compound & symmetry & theory & result \\
\hline
Cu8SiSe6 & R-3 & ML-r²SCAN & K$_{0}$ 62 GPa \\
DyNiSn & Cmcm & ML-r²SCAN & K$_{0}$ 99 GPa \\
LiCo(CO3)2 & R-3 & ML-r²SCAN+U and HSE06 & high-frequency dielectric constant ε$_{∞}$ 3.3 \\
Ba$_{3}$Ca$_{2}$LuB$_{6}$SbO$_{18}$ & Fm$\bar{3}$m & ML-r²SCAN & ε$_{∞}$ (r2SCAN) 3.1 \\